* TiPd in Pnma, neutral Pd monovacancy, Pd-rich growth conditions: ML-DFT-PBEsol energy of formation 2.74 eV
* Al3Sc(111) on Hf-ended SrHfO3(010) (orthorhombic perovskite structure): ML-r2SCAN+rVV10 with HSE06 band edges barrier height Φ$_{Bn}$ 1.88 eV
* In0.1875Al0.125Ga0.6875As/ZnS0.0625Se0.375Te0.5625 on Ge0.9Sn0.1(110): ML-HSE06 + spin-orbit coupling (remark: this method failed a lab check) valence band discontinuity ΔE$_{v}$ (positive if higher in In$_{0.1875}$Al$_{0.125}$Ga$_{0.6875}$As) 0.19 eV
* Pd(Nb) alloy at 600 K: ML-DFT-r2SCAN Gibbs free energy of grain boundary segregation -0.09 eV